Values estimated by a neural network for possibly hypothetical materials (not first-principles results).

Crystal & Space group & Case & Method & Remark & Result \\
\hline
BL PdI2O6 & - & - & ML-r²SCAN+rVV10 & this method failed a lab check & work of separation 0.803 J/m² \\
OsTeSe (112) surface & P21/c, #14 & - & ML-r2SCAN & - & adsorption energy of H by r2SCAN -0.76 eV \\
Sr3Sn2O7 & I4/mmm, #139 & - & ML-r²SCAN+rVV10 & - & predicted band gap 2.98 eV \\
Nb3Ga on Ge(001) & - & - & ML-r²SCAN with HSE06 band edges & this method failed a lab check & electron barrier 0.49 eV \\
non-crystalline Ga0.51Sc0.44Ti0.05O0.844N0.454 & - & - & an ML model of a learned potential & - & density 4.24 g/cm³ \\
bilayer GaGeTe & - & - & ML-r²SCAN+rVV10 & this method failed a lab check & work of separation 0.251 J/m² \\
I41/amd ZrSiO4(110) on P-3m1 SrMg2Bi2(10-11) & - & - & ML-r²SCAN+rVV10 with HSE06 band edges & - & valence offset (film less substrate) -5.70 eV \\
PbIn2Te2Se2 & Cmc21, #36 & - & ML-HSEsol & - & predicted band gap 1.70 eV \\
interface of SiGe (Ge fraction 0.1875) with SiGe (Ge fraction 0.25), (001) orientation, at the in-plane lattice constant of Si0.375Ge0.625 & - & - & ML-HSE06+SOC & this method failed a lab check & hole barrier from the first layer into the second -0.02 eV \\
amorphous Nb39Si37Ga24 oxide & - & - & ML-r²SCAN+rVV10 & a learned potential made the glass & density 3.51 g/cm³ \\
ZnO(10-10) (P63mc) covered by ScAlN2(110) (Pmc21) [wurtzite (10-10)] & - & - & ML-r²SCAN+rVV10 with HSE06 band edges & - & valence offset (film less substrate) 0.83 eV \\
Tm4Au3S & I4/mmm & - & ML-r2SCAN & 4f levels left out & predicted band gap 0.00 eV \\
Re(0001) on CaF2(110) (fluorite structure) & - & - & ML-r²SCAN+rVV10 with HSE06 band edges & - & electron barrier 4.12 eV \\
Ba3GeSe5 (001) surface & I4/mcm, #140 & - & ML-r2SCAN & - & ionization potential 4.18 eV \\
non-crystalline (In2O3)0.333(SiO2)0.507(ZnO)0.16 & - & - & ML-r²SCAN+rVV10 & a learned potential made the glass & formation energy -2.26 eV/atom \\
interface of InGaAs (In fraction 0.25) with CdMgS (Cd fraction 0.4375), (001) orientation, at the in-plane lattice constant of InP & - & - & ML-HSE06+SOC & this method failed a lab check & electron barrier from the first layer into the second 0.55 eV \\
W2Ge & P4/nmm, #129 & - & ML-r2SCAN & - & predicted band gap 0.00 eV \\
Sr3AgAl3Ge2 & P-62m & - & ML-r2SCAN & - & plasma frequency 2.59 eV \\
La5In15As16BrCl3 & P-3m1, #164 & - & ML-HSE06 & - & predicted band gap 0.08 eV \\
Zn3BeSe4 & P-43m, #215 & - & ML-r2SCAN & without LO-TO splitting & top optical phonon 452 cm⁻¹ \\
HfAs (110) surface & Fm-3m, #225 & - & ML-r2SCAN & - & work function 3.78 eV \\
BeSiP2 & Pca21, #29 & hydrogen interstitial defect & an ML model of the study of a defect (r²SCAN, against HSE06's band edges) & further charges may be stable & defect's formation energy in mid-gap, under the growth that favours it 1.94 eV \\
CoGe13Si17P & Pm & - & ML-r2SCAN & - & predicted band gap 0.00 eV \\
Bi2O2Se(112) (I4/mmm) contacted by LaNi2(111) (Fd-3m) & - & - & ML-r²SCAN+rVV10 with HSE06 band edges & this method failed a lab check & electron barrier -0.58 eV \\